Estimates, from a fitted model

# ML-estimated band-gap energy [eV]; ML-estimated T_m [K]; ML-estimated bulk modulus K [gigapascals]
Ge2H2O3 | 4.98, 503, 17.7
Al(TlS)3 | 1.88, 807, 20.0
monoclinic H11NF3.2I4.8 (P2_1/c, monoclinic) | 3.85, 368, 10.5
Bi9 Cu3 O17 Rb4 | 1.86, 1084, 46.7
K1 S4 Sc1 Zn2 | 2.77, 1416, 43.2
La1.96Y0.04CdS4 | 2.53, 1688, 69
O4 Sr1 Zn3 | 3.39, 1799, 114
GaAs0.54P0.46 | 1.97, 1463, 80